Calculated results with some random noise added

compound & symmetry & system & theory & remark & result \\
\hline
α-Al2O3 & R-3c, #167 & Y-for-Al substitution neighboring a Ga-for-Al substitution & approximate HSE & some electrons of Ga_Al(-2) may be the host's own & binding energy (positive if they attract) (Ga_Al(-2) + Y_Al(0) → Ga_Al–Y_Al(-2)) 0.71 eV \\
cubic Y2O3 & Ia-3 & Ca on Y's site next to Ca on Y's site & approximate HSE & - & binding energy (positive if they attract) (Ca_Y(-1) + Ca_Y(-1) → Ca_Y–Ca_Y(-2)) -0.22 eV \\
HfZrO4 & Pc, #7 & Mg-for-Hf substitution neighboring a La-for-Zr substitution, ordered arrangement of the alloy atoms & approximate HSE & the host may rearrange around La_Zr–Mg_Hf(+2); the host may rearrange around La_Zr(+1); the host may rearrange around Mg_Hf(+1); a lower state of Mg_Hf(+1) may be missing & binding energy (positive if they attract) (La_Zr(+1) + Mg_Hf(+1) → La_Zr–Mg_Hf(+2)) 1.19 eV \\
wurtzite ZnO & P63mc & Cl on O's site next to Li on Zn's site & approximate HSE & a level of Li_Zn(0) may be missing; Li_Zn probably holds its hole too weakly here & binding energy (positive if they attract) (between neutral defects) 3.72 eV \\